Formula & Functional & Remark & Electron barrier height [eV] \\
\hline
1L-MoSi$_{2}$N$_{4}$/TaN (100) & ML-r2SCAN+rVV10 with HSE06 band edges & this method failed a lab check & -0.15 \\
1L-SnO/Hf (0001) & ML-r2SCAN+rVV10 with HSE06 band edges & this method failed a lab check & 1.60 \\
1L-WS$_{2}$/Mo (110) & ML-r2SCAN+rVV10 with HSE06 band edges & this method failed a lab check & 0.75 \\
1L-α-In$_{2}$Se$_{3}$ (octahedral In down)/Ni (100) & ML-r2SCAN+rVV10 with HSE06 band edges & this method failed a lab check & 0.02 \\
monolayer α-In2Se3 (tetrahedral In down) on Co(10-10) & ML-r2SCAN+rVV10 with HSE06 band edges & this method failed a lab check & 0.20 \\
1L-SnSe$_{2}$/Ta (110) & ML-r2SCAN+rVV10 with HSE06 band edges & this method failed a lab check & 0.61 \\
monolayer phosphorene on Ti(10-10) & ML-r2SCAN+rVV10 with HSE06 band edges & this method failed a lab check & 1.06 \\
1L-antimonene/Ru (0001) & ML-r2SCAN+rVV10 with HSE06 band edges & this method failed a lab check & 0.90 \\